Surrogate-model predictions

| Compound | Space group | System | Theory | Remark | Result |
|---|---|---|---|---|---|
| monoclinic HfO2 | P21/c | nearest-neighbor pair of a Ni_i interstitial and interstitial N | surrogate HSE06 | shallow levels aren't counted | thermodynamic charge transition level (+1/0) from the valence band 2.56 eV |
| wurtzite GaN | - | Ca on Ga's site next to P on Ga's site | estimated HSE06 | - | binding energy for all-neutral constituents 3.65 eV |